These calculated values have been blurred a little, so none is exact

Compound & Space group & System & Method & Reaction energy gain for Nb_Hf(+1) + v_O(+2) → Nb_Hf–v_O(+3) [eV] \\
\hline
monoclinic HfO2 & P21/c & Nb_Hf substitutional defect paired with an empty O lattice site at nearest-neighbour distance & approximate HSE06 & -0.43 \\